# A fitted model's guesses for possibly hypothetical materials (not simulated directly)

BaRu2H6 (space group Fd-3m) was studied in ML-DFT (r2SCAN), where its cohesion energy equals 3.4 eV/atom.
Within ML-r2SCAN+rVV10, cesium protactinium nitride (CsPaN2) (space group No. 166) is found to have a cohesion energy of 5.6 eV/atom.
intermetallic Gd3Ni3Ga8 (space group No. 71) was studied in ML-DFT (r2SCAN), where its cohesion energy equals 4.1 eV/atom.
Within ML-DFT (r2SCAN), strontium tin telluride (SrSnTe2) (space group No. 12) is found to have a cohesion energy of 3.5 eV/atom.
Within ML-DFT (r2SCAN), K2 O5 Os2 Ra1 Se8 (space group No. 26) is found to have a cohesion energy of 4.1 eV/atom.
Within ML-DFT (r2SCAN), intermetallic Sc8Hf2Ga (space group No. 44) is found to have a cohesion energy of 4.4 eV/atom.
Within ML-DFT (r2SCAN), intermetallic MgCu5In7 (space group No. 44) is found to have a cohesion energy of 2.9 eV/atom.
Cu4 Ga4 Pd3 Pt1 Zr4 (space group No. 157) was studied in ML-DFT (r2SCAN), where its cohesion energy equals 4.8 eV/atom.
Within ML-DFT (r2SCAN), americium lithium titanium oxide (AmLi3Ti3O12) (space group No. 1) is found to have a cohesion energy of 5.5 eV/atom.
As1 C2 N1 Ti4 (space group No. 187) was studied in ML-DFT (r2SCAN), where its cohesion energy equals 6.4 eV/atom.
copper aluminum niobium sulfide (Cu6AlNbS8) (space group No. 2) was studied in ML-DFT (r2SCAN), where its cohesion energy equals 4.2 eV/atom.
Ti5SiWC5 (space group C2/m) was studied in ML-DFT (r2SCAN), where its cohesion energy equals 7.0 eV/atom.
Within ML-r2SCAN+rVV10, barium cadmium sulfide (Ba2CdS3) (space group No. 62) is found to have a cohesion energy of 4.4 eV/atom.
intermetallic Ru3NiZr2 (space group No. 63) was studied in ML-DFT (r2SCAN), where its cohesion energy equals 6.3 eV/atom.
InSiSbO6 (space group P312) was studied in ML-DFT (r2SCAN), where its cohesion energy equals 5.0 eV/atom.
intermetallic Co3Ni4PtAu9 (space group No. 194) was studied in ML-DFT (r2SCAN), where its cohesion energy equals 4.0 eV/atom.